Machine-learning estimates, not calculations

Calculations on the cubic ErSb(100)/tetragonal Cu2CdSnTe4(101) interface with ML-predicted r²SCAN+rVV10 (remark: this method failed a lab check: work of separation) yield a work of separation W_sep of 0.7 J m-2.
Calculations on I41/amd Sn(101) on P4/mmm MnPd(001) with ML-predicted r²SCAN+rVV10 yield a work of separation W_sep of 2.7 J m-2.
With ML-predicted r²SCAN+rVV10, we obtain for the tetragonal MnPt(101)/orthorhombic Cu2SnTe3(121) interface a work of separation W_sep of 1.7 J m-2.
Calculations on Cmcm CaTi2O4(001) on Fm-3m Pd(100) with ML-predicted r²SCAN+rVV10 yield a work of separation W_sep of 2.2 J m-2.
With ML-predicted r²SCAN+rVV10, we obtain for the cubic Ta(100)/monoclinic BiVO4(010) interface (remark: this method failed a lab check: work of separation) a work of separation W_sep of 2.8 J m-2.
Calculations on the TiO2(110) [P4_2/mnm]/tetragonal Sr4As2O(110) interface with ML-predicted r²SCAN+rVV10 yield a work of separation W_sep of 1 J m-2.
Calculations on the orthorhombic LaRh(010)/cubic Cs2PbCl6(110) interface with ML-predicted r²SCAN+rVV10 (remark: this method failed a lab check: work of separation) yield a work of separation W_sep of 2.2 J m-2.
With ML-predicted r²SCAN+rVV10, we obtain for the cubic Al(100)/monoclinic Pd5B2(100) interface a work of separation W_sep of 3.6 J m-2.
Calculations on I4/mmm Gd2BiO2(001) on I4/mmm Sr4As2O(001) with ML-predicted r²SCAN+rVV10 (remark: this method failed a lab check: work of separation) yield a work of separation W_sep of 1.2 J m-2.
Calculations on the cubic GaAs(110)/cubic KMgF3(110) interface with ML-predicted r²SCAN+rVV10 yield a work of separation W_sep of 0.8 J m-2.
Calculations on the cubic YIr2(110)/hexagonal Ti2GaC(0001) interface with ML-predicted r²SCAN+rVV10 yield a work of separation W_sep of 4.9 J m-2.
Calculations on the tetragonal PdHg(101)/hexagonal Co(10-11) interface with ML-predicted r²SCAN+rVV10 yield a work of separation W_sep of 2.7 J m-2.
With ML-predicted r²SCAN+rVV10, we obtain for the trigonal TiTe2(0001)/orthorhombic NiSb2(010) interface a work of separation W_sep of 0.4 J m-2.
Calculations on the cubic TiW(110) [bcc (110)]/cubic HfO2(110) interface with ML-predicted r²SCAN+rVV10 (remark: this method failed a lab check: work of separation) yield a work of separation W_sep of 2.5 J m-2.